Rough figures, taken from calculations and perturbed at random

We ran approximate HSE06 on the Zn_Ga-Zn_Ga associate in monoclinic Ga2O3 (remark: the host may rearrange around Zn_Ga–Zn_Ga(+1)) and found that its binding energy (positive if they attract) (Zn_Ga(0) + Zn_Ga(+1) → Zn_Ga–Zn_Ga(+1)) is 1 eV.

When C on Al's site next to Y on Al's site in α-Al2O3 (R-3c) is calculated with approximate HSE06 (remark: C_Al–Y_Al(-3) can rearrange into a lower defect; C_Al–Y_Al(-3) is lower with its parts further apart; C_Al–Y_Al(-3) has rearranged away from the named sites; the host may rearrange around C_Al(-3)), the binding energy (positive if they attract) (C_Al(-3) + Y_Al(0) → C_Al–Y_Al(-3)) is 0.85 eV.